InYSeS2 [Pnma, orthorhombic] was studied in ML-HSE06+D3, where its ion-clamped dielectric constant equals 7.0.